Estimates for ideal, clean interfaces

With estimated r2SCAN+rVV10, we obtain for Ac₂O₃(0001) (P3̄m1) grown on BaSnO₃(100) (Pm3̄m) a W_sep of 1.8 J/m^2.
Calculations on In(001) (I4/mmm) grown on Ba₃SnO(100) (Pm3̄m) with estimated r2SCAN+rVV10 yield a W_sep of 1.39 J/m^2.
Calculations on ErMg(100) (Pm3̄m) grown on Ru(101̄1) (P6₃/mmc) with estimated r2SCAN+rVV10 yield a W_sep of 3.97 J/m^2.
Calculations on I41/amd ScVO4(100) on I4/mmm SrO2(001) with estimated r2SCAN+rVV10 yield a W_sep of 0.44 J/m^2.
Calculations on YGe₃(010) (Cmcm) grown on Ba₂PbO₄(110) (I4/mmm) with estimated r2SCAN+rVV10 (remark: this method failed a lab check: work of separation) yield a W_sep of 3 J/m^2.
With estimated r2SCAN+rVV10, we obtain for a film of Zn(0001) on Bi₂O₃(1̄01) (remark: this method failed a lab check: a work of adhesion's change between two substrates) a W_sep of 0.66 J/m^2.
With estimated r2SCAN+rVV10, we obtain for Ba₃SnO(110) (Pm3̄m) grown on Ge₂Sb₂Te₅(0001) (P3̄m1) (remark: this method failed a lab check: work of separation) a W_sep of 0.83 J/m^2.
Calculations on W₂C(101) (Pbcn) grown on Hf₂N₂S(0001) (P3̄m1) with estimated r2SCAN+rVV10 (remark: this method failed a lab check: work of separation) yield a W_sep of 3.12 J/m^2.
Calculations on Zn(0001) (P6₃/mmc) grown on Ni₃C(011̄2) (R3̄c) with estimated r2SCAN+rVV10 yield a W_sep of 3.77 J/m^2.
With estimated r2SCAN+rVV10, we obtain for Mo₂B(001) (I4/mcm) grown on Ru(0001) (P6₃/mmc) a W_sep of 5.56 J/m^2.
Calculations on LiH(100) (Fm3̄m) grown on PrOCl(001) (P4/nmm) with estimated r2SCAN+rVV10 yield a W_sep of 0.24 J/m^2.
Calculations on Ta₂Se₃(101̄) (P2₁/m) grown on MgWO₄(010) (P2/c) with estimated r2SCAN+rVV10 (remark: this method failed a lab check: work of separation) yield a W_sep of 0.44 J/m^2.
Calculations on ScSi(001) (Cmcm) grown on Mg₂V₂O₇(001) (P1̄) with estimated r2SCAN+rVV10 (remark: this method failed a lab check: work of separation) yield a W_sep of 1.46 J/m^2.
With estimated r2SCAN+rVV10, we obtain for Pt(100) (Fm3̄m) grown on ZnCN₂(100) (I4̄2d) (remark: this method failed a lab check: work of separation) a W_sep of 0.91 J/m^2.
With estimated r2SCAN+rVV10, we obtain for P4/nmm PbBrF(001) on Pna21 BiInO3(110) a W_sep of 0.3 J/m^2.
Calculations on CoGa(110) (Pm3̄m) grown on BaSnO₃(110) (Pm3̄m) with estimated r2SCAN+rVV10 (remark: this method failed a lab check: work of separation) yield a W_sep of 1.61 J/m^2.